Approximate values from a learned model for possibly hypothetical materials (not first-principles results):

We ran ML-r2SCAN on BiInSeS2 (space group Pnma, #62) and found that its hole mass is 1.47 m_e.
We ran ML-r2SCAN on the VAl/a-HfSiO4 interface (remark: a learned potential made the glass) and found that its unrelaxed work of separation is 1.13 J/m².